Predictions of a model fitted to DFT for materials that may not exist (not simulated directly)

| Formula | Space group | Case | Functional | Remark | Result |
|---|---|---|---|---|---|
| barium titanate (11-20) [R3m] on top of lutetium oxide (110) [Ia-3] | - | - | ML-r2SCAN+rVV10 | this method failed a lab check | work of separation 1.5 J/m² |
| magnesium tungstate (010) covered by iridium(001) | - | - | ML-r2SCAN+rVV10 | this method failed a lab check | work of separation 0.9 J/m² |
| CsAu₂Bi₂ | C2/m | (103) facet | ML-r2SCAN+rVV10 | - | surface energy 0.4 J/m2 |
| CsKZnCl₄ | I422 | - | ML-r2SCAN and r2SCAN+rVV10 | - | static dielectric constant 6.1 |
| aluminium antimonate | C2/m | - | ML-r2SCAN | - | mean lattice thermal conductivity with one isotope of each element at 300 K by the Boltzmann equation in r2SCAN 30 W/(m K) |
| PbZr0.5Ti0.5O3/LaInO3 on Sr0.5Pb0.5HfO3(001) | - | - | an ML model of a dielectric-dependent hybrid with spin–orbit coupling | this method failed a lab check | electron barrier from the first layer into the second 0.9 eV |
| Sr₂SnO₃ | P2₁/c | - | ML-r2SCAN+rVV10 | - | estimated band gap 2.5 eV |
| amorphous Sb21Si19Te60 | - | - | ML-r2SCAN with HSE06's shift | a learned potential made the glass; this method failed a lab check | estimated Tauc gap 1.0 eV |
| CaCo₃Si₂ | P6/mmm | - | ML-r2SCAN | - | formation energy -0.4 eV/atom |
| CaMgTeSe | P6₃mc | - | ML-r2SCAN+rVV10 | - | estimated band gap 2.4 eV |
| BiAlO₃(11-20) [R3c] on top of sodium magnesium fluoride (101) [Pnma] | - | - | ML-r2SCAN+rVV10 | this method failed a lab check | work of separation 1.4 J/m² |
| Na2UO2(BO3) | Cmcm | (100) surface, from the bulk band edges | ML-HSE06 | - | ionization potential 4.3 eV |
| KRb₂Fe₃Ag₃Cl₁₅ | P-1 | - | ML-r2SCAN+U+rVV10 | - | estimated band gap 1.1 eV |
| La2ZnS4 | Pnma | - | ML-r2SCAN and r2SCAN+rVV10 | - | static dielectric constant 14 |
| Lu₄Hf₃O₁₂ | P1 | - | ML-r2SCAN | without LO-TO splitting | highest zone-center phonon 730 cm-1 |
| Ba₃WF₈ | Pmmm | - | ML-r2SCAN+U | - | formation energy -3.6 eV/atom |